Learned estimates of DFT results (not simulated directly).

## Fm3̄m CaO(100) deposited on P3̄m1 Er₂O₂Se(0001)
ML-r2SCAN+rVV10 with HSE06 band edges results
remark: 4f levels left out
valence offset (film less substrate): -1.81 eV

## F4̄3m BAs(110) deposited on Cc Cu₂GeSe₃(010)
ML-r2SCAN+rVV10 with HSE06 band edges results
valence offset (film less substrate): -0.01 eV

## R3̄m AgScO₂(0001) deposited on I4̄2d CuInSe₂(110), coincidence cell 2
ML-r2SCAN+rVV10 with HSE06 band edges results
valence offset (film less substrate): -0.66 eV

## P6̄m2 GaSe(0001) deposited on Cmcm Ca₃VN₃(010)
ML-r2SCAN+rVV10 with HSE06 band edges results
valence offset (film less substrate): -1.07 eV

## P4/nmm PbBrF(001) deposited on I4̄2d AgInS₂(101)
ML-r2SCAN+rVV10 with HSE06 band edges results
valence offset (film less substrate): -1.54 eV

## R3̄c AlF₃(101̄1) deposited on R3̄m Ba₃As₂O₈(011̄2)
ML-r2SCAN+rVV10 with HSE06 band edges results
valence offset (film less substrate): -3.90 eV

## R3m KNO₃(112̄0) deposited on I4̄2d CuInSe₂(101), coincidence cell 2
ML-r2SCAN+rVV10 with HSE06 band edges results
valence offset (film less substrate): -3.31 eV

## Fm-3m NaCl(100) on C2/c BiVO4(110), fit 2
ML-r2SCAN+rVV10 with HSE06 band edges results
valence offset (film less substrate): -0.72 eV

## I4/mmm Sr₂ZnN₂(001) deposited on F4̄3m CdTe(110)
ML-r2SCAN+rVV10 with HSE06 band edges results
valence offset (film less substrate): 0.85 eV

## Fm3̄m MgO(100) deposited on P4̄m2 AlInAs₂(100) [zincblende (110)]
ML-r2SCAN+rVV10 with HSE06 band edges results
valence offset (film less substrate): -2.65 eV

## R3̄m Ca₂PI(101̄4) deposited on Cmce FeSi₂(201)
ML-r2SCAN+rVV10 with HSE06 band edges results
valence offset (film less substrate): -0.70 eV

## P4₂/mnm MgTa₂O₆(100) deposited on Fm3̄m BaS(100)
ML-r2SCAN+rVV10 with HSE06 band edges results
valence offset (film less substrate): -2.22 eV

## P3̄m1 MgCl₂(0001) deposited on Fm3̄m Ar(110)
ML-r2SCAN+rVV10 with HSE06 band edges results
valence offset (film less substrate): 2.10 eV

## Fm3̄m NaF(100) deposited on R3̄m B(112̄0)
ML-r2SCAN+rVV10 with HSE06 band edges results
valence offset (film less substrate): -6.28 eV

## R3̄m Bi₂Te₂S(0001) deposited on P4₂/nmc ZrO₂(101)
ML-r2SCAN+rVV10 with HSE06 band edges results
valence offset (film less substrate): 2.72 eV

## Pnma YCuS₂(100) deposited on Fd3̄m MgAl₂O₄(100)
ML-r2SCAN+rVV10 with HSE06 band edges results
valence offset (film less substrate): 3.26 eV